Neural-network predictions for real and hypothetical materials

We ran ML-r2SCAN on the (111) surface of YSc2Pt9 in P4/mmm and found that its surface energy σ is 1.98 J m⁻².
When the Cu6 Li7 Pd3 (110) surface in Immm, No. 71 is calculated with ML-r2SCAN, the surface energy σ is 0.98 J m⁻².